According to ML-r2SCAN+rVV10, Ag2BeGeTe4 (I-4) has a K/G of 2.7.
According to ML-r2SCAN, Mg6MnGe (P4/mmm) has a K/G of 1.7.
According to ML-r2SCAN, ScTi7C8 (Fm-3m) has a K/G of 1.4.
At the ML-r2SCAN level, V4Co8GeRh2C2 (I-42m) shows a K/G of 2.4.